Calculated results with some random noise added

cubic BN, vacancy of B next to interstitial H by approximate HSE06 -> complex binding energy with E_F at the valence band's top 3.73 eV
4H-SiC in P63mc, nearest-neighbor pair of an O interstitial and C on the Si site by approximate HSE06 (remark: C_Si–O_i(+1) can rearrange into a lower defect; C_Si–O_i can rearrange into a lower defect) -> energy lowering upon pairing, C_Si(0) + O_i(+1) → C_Si–O_i(+1) 1.88 eV
hexagonal La2O3, S on O moving with a neighbouring V_O, q = 0 by approximate r2SCAN (remark: At the highest saddle the closed shell isn't the lowest electronic state; In r2SCAN a state with 2 unpaired electrons is lower at the lowest form or the saddle, and no path was calculated in it) -> diffusion barrier (within the (0 0 1) plane) 3.27 eV
AlN in P63mc, C_N–V_N pair in charge state 0, wurtzite by approximate HSE06 -> energy barrier for diffusion (excluding formation) (within the (0 0 1) plane) 5.62 eV
fluorite CaF2, single Y atom replacing Ca and one F atom in an interstitial position side by side by approximate HSE06 -> transition level above valence band (+1/0) 1.15 eV
diamond, beryllium atom occupying a carbon site next to a vacant carbon site by approximate HSE06 -> ε(0/-1) measured down from the conduction band edge 3.36 eV
wurtzite GaN in P63mc, single Cd atom replacing Ga next to a single Zn atom replacing Ga by approximate HSE06 -> fixed-charge binding energy for Cd_Ga(0) + Zn_Ga(-1) → Cd_Ga–Zn_Ga(-1) -0.15 eV
monoclinic ZrO2, single La atom replacing Zr next to the Al_Zr substitutional defect by approximate HSE06 (remark: the host may rearrange around Al_Zr–La_Zr(0)) -> binding energy of the pair in charge state 0 1.76 eV
HfZrO4 in Pc, complex of the O_i defect and O at an interstitial site at nearest-neighbour separation, an ordered alloy by approximate HSE06 (remark: O_i–O_i(-4) may not be converged) -> reaction energy gain for O_i(-2) + O_i(-2) → O_i–O_i(-4) 1.08 eV
rock-salt MgO, Ti_Mg substitutional defect next to a vacancy on the O sublattice by approximate HSE06 (remark: Ti_Mg–v_O(+4) may not be converged) -> binding energy of the +4 complex -2.12 eV
Ir in Fm-3m, Cr on Ir moving with a neighbouring V_Ir, fcc by approximate r2SCAN -> migration barrier (in all three dimensions) 2.9 eV
InGaAs2 in P-4m2, Au migration by the interstitial mechanism, ordered zinc-blende, charge +1 by approximate HSE06 -> migration enthalpy (within the (0 0 1) plane) 0.8 eV
α-quartz SiO2 in P3221, C substituting for O directly beside the C_O substitutional defect by approximate HSE06 -> binding energy for all-neutral constituents 4.92 eV
silicon, Ge on Si's site next to interstitial C by approximate HSE06 -> binding energy with the Fermi level at mid-gap 0.03 eV
rutile GeO2, substitutional F on the O site adjacent to a single Ga atom replacing Ge by approximate HSE06 -> binding energy evaluated at the valence band's top 0.26 eV
theta-Al2O3, Mg at an Al site beside substitutional Mg on the Al sublattice by approximate HSE06 -> E(-1/-2) − E_VBM 0.81 eV